Approximate values: calculated results with some random noise added.

The approximate r2SCAN prediction for the migration barrier within the (0 0 1) plane of Ru_i migration in tin(II) oxide (P4/nmm, No. 129, tetragonal, q=+1, unpaired electrons: 1) (remark: The search reached its limit of time before it had tried every likely hop, so a lower path is likelier than usual) is 1.35 eV.
Question: For the 2D heterostructure MgCl2/W0.5Mo0.5S2, what is the conduction-band offset (MgCl2 minus Mo0.5W0.5S2) in approximate r2SCAN+rVV10 with HSE06 band edges? Answer: 1.7 eV.
If you need the valence-band offset (Si0.1875Ge0.8125 minus Ge0.96875Sn0.03125) for a Ge0.8125Si0.1875/Sn0.03125Ge0.96875 heterostructure on a (001) Ge substrate, approximate HSE06 + spin-orbit coupling gives about 0.02 eV.
For the E_mig for 3D diffusion for Sn_i migration in magnesium monoxide (Fm-3m, No. 225, rock-salt, q=+4), the approximate r2SCAN value is 3.48 eV.
For the lowest energy found at a separation of 3.88 Å relative to the nearest-neighbor pair (charge state -4) of a pair made of a C substitutional on O and a Mg substitutional on Zr in baddeleyite (zirconium(IV) oxide), approximate r2SCAN yields about -0.51 eV.
Applied to F in an interfacial interstitial site of the Ge-on-Si(001) heterostructure (1.69·10¹⁴ at./cm²), approximate r2SCAN gives the E_seg (from bulk Si) as about -0.28 eV.
The entry for a pair made of an Al substitutional on Hf and a Sc substitutional on Hf in hafnium zirconate (Pc, No. 7, ordered alloy) (remark: the host may rearrange around Al_Hf–Sc_Hf(+1); the host may rearrange around Al_Hf–Sc_Hf(0)) records the approximate HSE06 (+1/0) thermodynamic transition level above the valence band edge as 0.6 eV.
